Estimates, from a fitted model

For each compound: ML-estimated Young's modulus [GPa]; ML-estimated shear modulus G [GPa]; ML-estimated formation energy [eV/at.]
O7 Pt1 V2: 90 35.8 -1.76
Y6P5: 130 53 -1.71
O3AgN0.66Br0.22: 21 8.0 -0.17
PtZrTaNbC4: 310 127 -0.53
orthorhombic H1 Pt5 [Cmmm]: 170 64 0.06
CrFe2: 260 99 0.04
Al1 Cr1 Os2: 350 143 -0.24
Hf2.85Ni2Sn0.15: 170 62 -0.48
Br1 Ca5 O12 P3: 100 42.1 -3.21
K2Cr0.13Ge0.87Se3: 22 8.4 -1.00
Zr1.65Ta0.35CoC: 240 92 -0.67
cubic Pt1.79Rh4.21 [Fm-3m]: 330 132 -0.02
Ta0.11V0.89C: 470 207 -0.57
C1 Nd1 Rh3: 160 61 -0.47
GaH3: 19 7.9 0.17
hexagonal Nb2.1Mn0.9 [P6_3/mmc]: 170 62 -0.05